Estimates, from a fitted model

For each compound: ML-estimated enthalpy of formation [eV atom⁻¹]; ML-estimated volume per atom [Å³]
ScClO is -3.3, 17.9
CaPdO3 is -1.7, 11.2
NCrO4 is -1.0, 11.9
MnO2ClF2 is -1.5, 15.1
Ge2Se3 is -0.34, 26
Mg2Sc is -0.10, 23
HfFe is -0.29, 15.7
ZnLi3 is -0.10, 17.2
Tl(AuTe)2 is -0.14, 27
SnAs2 is -0.08, 23
Sr3Si4 is -0.47, 26
Hg3N2 is 0.44, 18.4
tetragonal AsBrO [I-42d, #122] is -0.9, 23
LaGe0.2Cu4.8 is -0.17, 15.7
Eu3Te4 is -1.7, 33
Al13O4 is -1.0, 14.6
InAg is -0.07, 20
Fe2CuCl8 is -1.0, 24
SrLi2O2 is -2.4, 12.1
Cs3B0.04Bi1.96Cl9 is -1.6, 33
Na2S3 is -0.8, 22
Yb3Pb [Pm-3n] is -0.49, 33
Li2Nb2MoI2O16 is -1.7, 12.8